Estimates from a network trained on simulations for materials that may not exist (not simulated directly).

ML-r²SCAN+rVV10 predicts that a neutral Se-site vacancy in CuSbSe₃ (Cmc2₁) (selenium-rich environment) has a ΔEf of 0.68 eV.

ML-r2SCAN gives a neutral P-site vacancy in Y₈GeP₃Se₄ (R3̄m) (phosphorus-rich environment) a ΔEf of 4.47 eV.

ML-r2SCAN predicts that a neutral Co-site vacancy in Co₂F (P3̄m1) (cobalt-rich environment) has a ΔEf of 0.51 eV.

ML-r²SCAN+rVV10 predicts that a neutral Se vacancy in InZr4Se8 (R-3m) (Se-rich) has a ΔEf of 3.58 eV.

ML-r2SCAN predicts that a neutral O-site vacancy in Y₄Co₃O₁₀ (I4/mmm) (oxygen-rich environment) has a ΔEf of 3.04 eV.

ML-r2SCAN predicts that a neutral N vacancy in Sc2(CN2)3 (R-3c) (N-rich) has a ΔEf of 3.38 eV.

ML-r²SCAN+rVV10 predicts that a neutral Te-site vacancy in Cs₅LaBi₄Te₁₀ (Cmcm) (tellurium-rich environment) has a ΔEf of 2.21 eV.

ML-r2SCAN predicts that a neutral Ag-site vacancy in Ti₄AgPt₃ (P4mm) (silver-rich environment) has a ΔEf of 1.14 eV.